ML-r²SCAN gives the interface between MnSi and amorphous HfO₂, with 4.5 interfacial O atoms per nm² (remark: a learned potential made the glass) a W_sep (unrelaxed) of 2.83 J/m^2. ML-HSE gives BiCa₂Li₂Sb (P-6m2) an estimated E_g of 0.92 eV.